Estimates, from a fitted model

# ML-estimated enthalpy of formation ΔH_f [eV per atom]; ML-estimated volume per atom [Å³]; ML-estimated Debye temperature [K]; ML-estimated bulk modulus [GPa]; ML-estimated hardness [GPa]
Ag8SnTe6: -0.17 26 142 41.6 0.85
AlCdSiO4F: -2.92 11.0 538 131 7.8
Na2ZrO3: -2.88 12.6 528 82 4.47
SrH12Se6Br2: -0.42 18.1 166 13.2 0.75
Lu5Pb3: -0.62 27 185 65 2.42
PdICl [Pnma]: -0.43 28 133 17.6 1.08
Tl9As3WO15: -1.30 18.8 165 30.2 1.59
HS2Er: -1.55 19.2 260 52 2.84